# Values estimated by a neural network for known or invented materials (not first-principles results)

Task: estimate the ML-DD-r2SCANH with spin-orbit coupling result for orthorhombic CdAlSbTe in Pca21.
Answer: smallest vertical gap relative to the band gap E_g, both from DD-r2SCANH 0.000 eV

Q: What does ML-DFT (r2SCAN) give for hexagonal CaAuCo in P-62m?
A: The ε_2^inter(5 eV) is 5.00.

Task: estimate the ML-DFT (r2SCAN) result for triclinic PdGdRhO6 in P1.
Answer: magnetization 0.463 T

Task: estimate the ML-DFT (r2SCAN) result for tetragonal Ti4VIn3 in P4/mmm.
Answer: elastic constant C13 86 GPa